Surrogate-model predictions

## baddeleyite-type HfO2, As on Hf's site next to B on Hf's site
ML-predicted HSE06 results
binding energy (Fermi level at mid-gap): 0.89 eV

## silicon, 1NN complex of Li at an interstitial site with an extra Li atom between lattice sites
estimated HSE06 results
binding energy (positive if they attract) (between neutral defects): -0.03 eV

## 4H-SiC, substitutional F on the C site in the first coordination shell of the Se_C substitutional defect
estimated HSE06 results
neutral-state association energy: 1.65 eV

## low quartz (SiO2), Y occupying one Si site with As at a site normally held by Si as its nearest neighbour
ML-estimated HSE06 results
binding energy with the Fermi level at the conduction band's bottom: -0.36 eV

## wurtzite GaN, Ag_Ga-F_N complex
ML-predicted HSE06 results
binding energy for all-neutral constituents: 5.73 eV

## wurtzite ZnO, Na occupying one Zn site and a single C atom replacing O side by side
estimated HSE06 results
neutral binding energy: 1.64 eV

## corundum (Al2O3), Cl_O-In_Al complex
ML-HSE06 results
energy gain upon Cl_O(+1) + In_Al(-2) → Cl_O–In_Al(-1): 1.83 eV

## cubic diamond (C), first-neighbour pair formed by one Cl atom in place of a host C atom and a single Fe interstitial
ML-predicted HSE06 results
charge-conserving binding energy for Cl_C(-1) + Fe_i(-1) → Cl_C–Fe_i(-2): 4.2 eV